Please note that all values here are machine-learned estimates of the indicated method's results, not actual calculations or measurements. Some random noise has been added.

Question: For Rh(001) on PdCoO2(01-12) (delafossite structure) with an amount of Si equivalent to 0.58 ML where the two meet (remark: this method has passed no lab check, and failed one on pairs that react), what is the relaxed interfacial work of separation in surrogate r2SCAN+rVV10? Answer: about 2.9 J/m².
If surrogate r2SCAN is used for Se occupying one Si site at an interface site in the Ag/Si(110) stack (remark: an idealized interface), the resulting segregation energy per atom (most stable interface position minus a position inside the semiconductor) is about -2.2 eV.
[surrogate r2SCAN+rVV10] The work of separation for the Ag(001)/Mo2N(001) (anti-anatase structure) interface with 4.2e14 C atoms per square centimetre (remark: this method has passed no lab check, and failed one on pairs that react) is 1.53 J/m².
Result for the Ni interstitial added to a monovacancy with two Si substituted in its first shell in Ge (Fd-3m) (remark: all defects neutral), surrogate HSE06 level, binding energy of the added interstitial: about 3.71 eV.
For AlF3(10-10) (rhombohedral trifluoride structure) coated with Ga(010), with 1.3e15 P atoms per square centimetre at the boundary (remark: not checked against measurements), the surrogate r2SCAN separation energy per unit area (after relaxation, impurity kept on the side that minimizes the energy) is 0.0 J/m2.
Note that the surrogate HSE06 interstitial detachment energy (cost of moving the added interstitial far from the cluster, all species neutral) for a dopant-vacancy complex of composition SV in silicon with the Mn_i defect attached is 3.3 eV.
With the surrogate HSE06 functional, the interstitial trapping energy (energy before capture minus energy after, neutral charge states throughout) for the complex formed when one Mo atom in an interstitial position joins the dopant-decorated vacancy SeV in Si (Fd-3m) works out to 3.0 eV.
In the surrogate r2SCAN description of S on a host lattice site at the buried interface of ZrGe2-covered Ge(001) (remark: an idealized interface), the bulk-to-interface transfer energy (dopant energy at the best interface site minus that in the semiconductor) is about -2.8 eV.
For As at a site normally held by O with an extra Fe atom between lattice sites as its nearest neighbour in litharge-type SnO, surrogate HSE06 gives the pair stabilization energy (energy saved by combining two neutral defects into a neutral complex) as about 1.1 eV.
Property: pairwise binding energy; system: a pair of adjacent defects in Si comprising substitutional Sr on the Si site and vanadium at a site normally held by Si (remark: all defects neutral); surrogate HSE06 value: 3.4 eV.
The pairing energy (isolated neutral defects minus neutral pair, positive if bound) obtained with surrogate HSE06 for the V_F defect and interstitial Na side by side in CaF2 is about 1.3 eV.
According to surrogate HSE06, the pair binding energy for 4H-SiC containing W at a site normally held by Si and one Hf atom in an interstitial position as nearest neighbours (remark: all defects neutral) equals about 2.83 eV.
We report the surrogate HSE06 neutral-pair binding energy (positive when the pair is more stable than its separate neutral parts) for the Li interstitial with the H_i defect as its nearest neighbour in Si as 0.9 eV.
At the surrogate r2SCAN level, the interfacial segregation energy (energy at the preferred interface site, taking the semiconductor interior as zero) for the Sc_i defect at the interface between Li and Si(111) (remark: an idealized interface) is about -0.7 eV.
